Estimates for ideal, clean interfaces

formula & theory & remark & ideal work of separation [J m⁻²] \\
\hline
I4/m CsAgO(101) on Cmcm Ta3N5(001) & surrogate r2SCAN+rVV10 & - & 1.4 \\
rhombohedral GeSb$_2$Te$_4$(0001)/hexagonal Li$_3$P(10$\bar{1}$0) junction & surrogate r2SCAN+rVV10 & - & 0.4 \\
hexagonal Co(0001)/bct In(001) junction & surrogate r2SCAN+rVV10 & - & 2.2 \\
CaCu5-type ThIr$_5$(10$\bar{1}$0)/ReO3-type ScF$_3$(110) junction & surrogate r2SCAN+rVV10 & this method failed a lab check: work of separation & 1 \\